Estimates for ideal, clean interfaces

We ran ML-predicted r2SCAN+rVV10 on Hf(0001) on TaN-ended Ta2N(10−11) (ε-Fe2N structure) (remark: this method has passed no lab check, and failed one on pairs that react) and found that its ideal work of separation is 3.8 J m⁻².

We ran ML-predicted r2SCAN+rVV10 on the TiH$_2$ (112) [I4/mmm]/HfIr$_3$ (100) [Pm-3m] interface and found that its ideal work of separation is 4 J m⁻².

When P4/mmm BaNb4O6(001) on Pbcn FeAl3Si2(001) is calculated with ML-predicted r2SCAN+rVV10, the ideal work of separation is 2.3 J m⁻².

When P63/mmc Tc(0001) on P63/mcm Y5Ge3(0001) is calculated with ML-predicted r2SCAN+rVV10, the ideal work of separation is 3.2 J m⁻².

We ran ML-predicted r2SCAN+rVV10 on the Ti$_5$Si$_4$ (100) [P4$_1$2$_1$2]/Ta$_3$B$_2$ (100) [P4/mbm] interface and found that its ideal work of separation is 4.9 J m⁻².

We ran ML-predicted r2SCAN+rVV10 on the HoTl (111) [Pm-3m]/Pt$_2$B (0001) [P6$_3$/mmc] interface and found that its ideal work of separation is 3.3 J m⁻².

We ran ML-predicted r2SCAN+rVV10 on the GaSe (0001) [P6$_3$/mmc]/SiC$_2$N$_4$ (110) [Pn-3m] interface and found that its ideal work of separation is 0.1 J m⁻².

When the YIr$_2$ (110) [Fd-3m]/Ti (0001) [P6$_3$/mmc] interface is calculated with ML-predicted r2SCAN+rVV10, the ideal work of separation is 5.5 J m⁻².

We ran ML-predicted r2SCAN+rVV10 on the KBr (100) [Fm-3m]/CdZnTe$_2$ (001) [P-4m2] [zincblende (100)] interface and found that its ideal work of separation is 0.3 J m⁻².

When I4/mmm Mn2Au(001) on R-3m LaCuO2(01-12) is calculated with ML-predicted r2SCAN+rVV10 (remark: this method failed a lab check: work of separation), the ideal work of separation is 1.5 J m⁻².

We ran ML-predicted r2SCAN+rVV10 on the W (111) [Im-3m]/NdCd (110) [Pm-3m] interface and found that its ideal work of separation is 3.3 J m⁻².

When the Hf$_3$AlN (010) [Cmcm]/NbIr$_3$ (110) [Pm-3m] interface is calculated with ML-predicted r2SCAN+rVV10, the ideal work of separation is 5.6 J m⁻².

When the NdZn (100) [Pm-3m]/LaAlO$_3$ (10-14) [R-3c] interface is calculated with ML-predicted r2SCAN+rVV10 (remark: this method failed a lab check: work of separation), the ideal work of separation is 1.7 J m⁻².

When the PdGe (111) [Pnma]/Nb$_2$GaC (0001) [P6$_3$/mmc] interface is calculated with ML-predicted r2SCAN+rVV10, the ideal work of separation is 4.1 J m⁻².

When the TiSe$_2$ (0001) [P-3m1]/Mo$_5$Si$_3$ (101) [I4/mcm] interface is calculated with ML-predicted r2SCAN+rVV10, the ideal work of separation is 1.8 J m⁻².

When the TiN (100) [Fm-3m]/NbPd$_3$ (001) [I4/mmm] interface is calculated with ML-predicted r2SCAN+rVV10, the ideal work of separation is 2.7 J m⁻².

When the MnIr (101) [P4/mmm]/Bi$_2$TeO$_6$ (110) [Cmce] interface is calculated with ML-predicted r2SCAN+rVV10 (remark: this method failed a lab check: work of separation), the ideal work of separation is 2.9 J m⁻².

We ran ML-predicted r2SCAN+rVV10 on P-3m1 AgScSe2(10-10) on P-3m1 MgBr2(0001) and found that its ideal work of separation is 0.2 J m⁻².

When the CrO$_2$ (100) [P4$_2$/mnm]/Sr$_3$P$_4$ (110) [Fdd2] interface is calculated with ML-predicted r2SCAN+rVV10 (remark: this method failed a lab check: work of separation), the ideal work of separation is 1.5 J m⁻².

When the Zn (0001) [P6$_3$/mmc]/CuSe$_2$ (101) [Pnnm] interface is calculated with ML-predicted r2SCAN+rVV10, the ideal work of separation is 0.8 J m⁻².

When the CsF (100) [Fm-3m]/InSe (0001) [R3m] interface is calculated with ML-predicted r2SCAN+rVV10, the ideal work of separation is 0.2 J m⁻².

We ran ML-predicted r2SCAN+rVV10 on the MnPt (110) [P4/mmm]/RbSmO$_2$ (10-14) [R-3m] interface (remark: this method failed a lab check: work of separation) and found that its ideal work of separation is 1.4 J m⁻².

We ran ML-predicted r2SCAN+rVV10 on P4132 Mo3Al2C(110) on P4/mmm TiAl(101) and found that its ideal work of separation is 3.7 J m⁻².

When Pm-3m Ti3AlC(100) on Fm-3m Pt(100) is calculated with ML-predicted r2SCAN+rVV10, the ideal work of separation is 5.4 J m⁻².